Surrogate-model predictions

P21/m Pt6Si5(001) on Fm-3m CsF(110)
functional: ML-predicted r²SCAN+rVV10
remark: this method failed a lab check: work of separation
interfacial work of separation: 0.7 J m⁻²

SrZn$_{2}$P$_{2}$(0001) [P$\bar{3}$m1] covered by Bi$_{2}$Ir$_{2}$O$_{7}$(111) [Fd$\bar{3}$m]
functional: ML-predicted r²SCAN+rVV10
remark: this method failed a lab check: work of separation
interfacial work of separation: 1.5 J m⁻²

AgMg(110) on MoO2(100) (tugarinovite structure)
functional: ML-predicted r²SCAN+rVV10
remark: this method has passed no lab check, and failed one on pairs that react
interfacial work of separation: 1.7 J m⁻²

P-3m1 BaMg2P2(0001) on R-3m RbDyO2(10-14)
functional: ML-predicted r²SCAN+rVV10
interfacial work of separation: 1 J m⁻²

Si(111) [Fd$\bar{3}$m] covered by Bi$_{4}$Se$_{3}$(0001) [R$\bar{3}$m]
functional: ML-predicted r²SCAN+rVV10
remark: this method failed a lab check: work of separation
interfacial work of separation: 1.6 J m⁻²

ZrNi$_{3}$(10$\bar{1}$0) [P6$_{3}$/mmc] covered by La(0001) [P6$_{3}$/mmc]
functional: ML-predicted r²SCAN+rVV10
interfacial work of separation: 3.4 J m⁻²

B$_{13}$C$_{2}$(0001) [R$\bar{3}$m] covered by Pd$_{3}$B(010) [Pnma]
functional: ML-predicted r²SCAN+rVV10
interfacial work of separation: 3.6 J m⁻²

Bi$_{2}$TeO$_{6}$(010) [Cmce] covered by FePt(101) [P4/mmm]
functional: ML-predicted r²SCAN+rVV10
remark: this method failed a lab check: work of separation
interfacial work of separation: 1.4 J m⁻²

Gd$_{3}$BiO$_{3}$(100) [C2/m] covered by PrHg(100) [Pm$\bar{3}$m]
functional: ML-predicted r²SCAN+rVV10
remark: this method failed a lab check: work of separation
interfacial work of separation: 2.1 J m⁻²

P63/mcm Zr5Al3C(10-10) on Fd-3m PrPt2(100)
functional: ML-predicted r²SCAN+rVV10
interfacial work of separation: 3.4 J m⁻²

CuSbS$_{2}$(001) [Pnma] covered by Gd$_{2}$BiO$_{2}$(103) [I4/mmm]
functional: ML-predicted r²SCAN+rVV10
remark: this method failed a lab check: work of separation
interfacial work of separation: 1.1 J m⁻²

Pmmn TaNi3(010) on Fm-3m NbN(100)
functional: ML-predicted r²SCAN+rVV10
interfacial work of separation: 4.3 J m⁻²

Tm$_{2}$O$_{2}$S(0001) [P$\bar{3}$m1] covered by HfO$_{2}$(110) [Fm$\bar{3}$m]
functional: ML-predicted r²SCAN+rVV10
interfacial work of separation: 1.9 J m⁻²

R-3m SrUO4(01-12) on P4/nmm SrTiN2(001)
functional: ML-predicted r²SCAN+rVV10
interfacial work of separation: 1 J m⁻²

Fm-3m NbC(100) on P63/mmc Ta4AlC3(0001)
functional: ML-predicted r²SCAN+rVV10
interfacial work of separation: 3.9 J m⁻²

As$_{2}$Te$_{3}$(001) [C2/m] covered by Pm(0001) [P6$_{3}$/mmc]
functional: ML-predicted r²SCAN+rVV10
remark: this method failed a lab check: work of separation
interfacial work of separation: 2.6 J m⁻²

CrSi$_{2}$(10$\bar{1}$0) [P6$_{2}$22] covered by Ba$_{2}$Nb$_{5}$O$_{9}$(001) [P4/mmm]
functional: ML-predicted r²SCAN+rVV10
remark: this method failed a lab check: work of separation
interfacial work of separation: 2 J m⁻²

Pnma SrNbO3(101) on Cmcm YGe3(010)
functional: ML-predicted r²SCAN+rVV10
interfacial work of separation: 3.1 J m⁻²

CoGa(111) [Pm$\bar{3}$m] covered by IrO$_{2}$(100) [P4$_{2}$/mnm]
functional: ML-predicted r²SCAN+rVV10
interfacial work of separation: 3.2 J m⁻²

Sn(101) [I4$_{1}$/amd] covered by PdTe$_{2}$(0001) [P$\bar{3}$m1]
functional: ML-predicted r²SCAN+rVV10
interfacial work of separation: 0.8 J m⁻²

AlTi$_{4}$N$_{3}$(0001) [P6$_{3}$/mmc] covered by NiSb$_{2}$(010) [Pnnm]
functional: ML-predicted r²SCAN+rVV10
interfacial work of separation: 3 J m⁻²

ZnSiN$_{2}$(010) [Pna2$_{1}$] covered by GaN(10$\bar{1}$0) [P6$_{3}$mc]
functional: ML-predicted r²SCAN+rVV10
interfacial work of separation: 2.2 J m⁻²

Im-3m Mo(110) on P6/mmm YB2(11-20)
functional: ML-predicted r²SCAN+rVV10
interfacial work of separation: 3.7 J m⁻²

ScSb(100) [Fm$\bar{3}$m] covered by Pt(100) [Fm$\bar{3}$m]
functional: ML-predicted r²SCAN+rVV10
interfacial work of separation: 3.3 J m⁻²